Surrogate-model predictions

Compound, Space group, System, Functional, Result
Si3N4, -, "Br in interstitial configuration carrying total charge +3, β-phase", surrogate r2SCAN, hopping barrier for long-range diffusion 0.7 eV
ZnTe, -, "interstitially diffusing Br carrying total charge -1, zinc-blende", surrogate HSE06, long-range migration barrier 0.97 eV
monoclinic HfO2, -, Cd_Hf–V_Hf pair carrying total charge -6, estimated HSE06, migration energy 2.46 eV
HfSiO4, -, "Pd_i [+4], zircon-type", ML-predicted HSE06, migration barrier 1.33 eV
CdTe, F-43m, "mobile interstitial Sb in charge state +1, zinc-blende", ML-estimated r2SCAN, migration enthalpy 0.56 eV
GeO2, -, "Sb on interstitial sites [+1], α-quartz", ML-r2SCAN, migration energy 0.85 eV
In2O3, -, "+2 state of interstitial Ba, bixbyite", ML-predicted r2SCAN, energy barrier for diffusion (excluding formation) 2.01 eV
SiC, P63mc, "Sn substituting C and migrating via a C vacancy in the 0 charge state, 4H", estimated r2SCAN, migration enthalpy 5.77 eV